Machine-learning estimates, not calculations

With ML-r2SCAN+rVV10, we obtain for MgAl₂C₂(0001) [P3̄m1] with a CdSe(111)A [F4̄3m] overlayer a W_sep of 0.56 J m⁻².